Estimates for ideal, clean interfaces

ML-estimated r²SCAN+rVV10 run on SiS2(110)/FeS2(100) interface finished: work of separation (WoS) = 0.33 J m-2
ML-estimated r²SCAN+rVV10 run on Y2BiO2(001)/CaF2(111) interface (remark: this method failed a lab check: work of separation) finished: work of separation (WoS) = 0.71 J m-2
ML-estimated r²SCAN+rVV10 run on ThGe(100)/Y2BiO2(001) interface finished: work of separation (WoS) = 1.83 J m-2
ML-estimated r²SCAN+rVV10 run on Pd(111)/V3Ge(110) interface finished: work of separation (WoS) = 5.14 J m-2